Estimated by a model fitted to DFT

We ran ML-r2SCAN meta-GGA on interstitial S diffusion in AlAs (neutral charge state) and found that its migration barrier is 1.3 eV. When substitutional Sn on the In site neighboring substitutional Mn on the In site in InP is calculated with estimated HSE06 hybrid DFT (remark: shallow levels aren't counted), the (0/+1) charge transition level above the VBM is 0.25 eV.